Rough figures, taken from calculations and perturbed at random

| Formula | Case | Method | Remark | E_c − ε(4-/6-) [eV] |
|---|---|---|---|---|
| monoclinic ZrO2 | vacancy–Ge defect pair (V_Zr–Ge_Zr) | approximate hybrid DFT (HSE06) | Ge_Zr–v_Zr(-4) may not be converged; Ge_Zr–v_Zr(-6) may not be converged | 0.93 |